Machine-learning estimates for known or invented materials (not calculations):

Compound; Space group; Case; Method; Remark; Transition level ε(+/0) measured from the VBM [eV]
magnesium orthotitanate (Mg2TiO4); P4122, tetragonal; Al_Mg; ML-HSE06 hybrid DFT; further charges may be stable; 4.2
lanthanum disilicate (La2Si2O7); C2/m, monoclinic; Dy_La; ML-r2SCAN with HSE06 band edges; "further charges may be stable; 4f levels left out"; 0.8
BaBi2B4O10; P21/c, monoclinic; Hf_Bi; ML-DD-RSH-CAM; further charges may be stable; 4.5
yttrium disilicate (Y2Si2O7); P-1, triclinic; V_Y; ML-HSE06 hybrid DFT; further charges may be stable; 1.1
scandium carbodiimide (Sc2(CN2)3); R-3c, rhombohedral; H_i; ML-r2SCAN with HSE06 band edges; further charges may be stable; 3.1
ZnB2S4; R-3m, rhombohedral; V_Zn; ML-r2SCAN+rVV10 with HSE06 band edges; further charges may be stable; 0.2
BeTe; F-43m; I on Te's site; ML-HSE06 hybrid DFT; further charges may be stable; 2.6
BiCuVO5; P21/c, monoclinic; vanadium antisite on the Cu site; ML-HSE06 hybrid DFT; further charges may be stable; 2.5
Ba2ZnOsO5; Cmc21; Zn vacancy; ML-HSE06 hybrid DFT; further charges may be stable; 0.4
ordered Ga0.25Al0.75N; Pmn21, orthorhombic; N_Ga; ML-HSE06 hybrid DFT; further charges may be stable; 2.2
CaHfN2; Fd-3m; La on Ca's site; ML-r2SCAN with HSE06 band edges; further charges may be stable; 1.3
bismuth phosphate (BiPO4); I41/amd, tetragonal; P_Bi; ML-DD-RSH-CAM; further charges may be stable; 2.1
SrTiN2; P4/nmm, tetragonal; Ba_Sr; ML-HSE06 hybrid DFT; further charges may be stable; 0.0
ZnGa2S4; I-4; S on Zn's site; ML-DD-RSH-CAM; further charges may be stable; 1.1
Li2W2O7; P-1; interstitial H; ML-DD-RSH-CAM; further charges may be stable; 4.7
La3BiTe3; R-3, rhombohedral; Te_i; ML-r2SCAN+rVV10 with HSE06 band edges; further charges may be stable; 0.2
Ba3GeO5; P4/ncc, tetragonal; F_O; ML-HSE06 hybrid DFT; further charges may be stable; 4.4
Be13C5N2; P-3m1, trigonal; O_N; ML-HSE06 hybrid DFT; further charges may be stable; 2.1
HfOSe; P213; Mg on Hf's site; ML-HSE06 hybrid DFT; further charges may be stable; 0.3
indium nitride (InN); P63mc, hexagonal; S_N; ML-HSE06 hybrid DFT; further charges may be stable; 0.6
Cu2InBTe4; I-42m, tetragonal; Sn_In; ML-DD-RSH-CAM; further charges may be stable; 0.7
ordered Ge0.25Si0.75; P-4m2, tetragonal; Te_Ge; ML-DD-RSH-CAM; further charges may be stable; 0.9
Pb2ZrTiO6; P4mm; interstitial H; ML-HSE06 hybrid DFT; further charges may be stable; 2.9
barium stannate (BaSnO3); Pm-3m, cubic; Cu_Sn; ML-HSE06 hybrid DFT; further charges may be stable; 0.3